## Tl2Sr3Bi2Zn2Ti2O7 (space group I4/mmm, No. 139)
ML-r2SCAN results
compression modulus: 59 GPa